Output of a DFT surrogate for possibly hypothetical materials (not simulated directly)

amorphous Nd2O3 on SiGe3 by ML-r²SCAN with hybrid band edges (remark: a learned potential made the glass; this method failed a lab check; 4f levels left out) → conduction-band edge of Nd2O3 above that of SiGe3 2.16 eV
BaCaO2 (Cmcm), interstitial Ca by ML-HSE06 hybrid DFT (remark: further charges may be stable) → (+1/0) CTL above the VBM 4.20 eV